crystal & symmetry & method & bulk elastic modulus [GPa] \\
\hline
N6S5 (pentasulfur hexanitride) & C2/c & ML-DFT-r2SCAN & 9.3 \\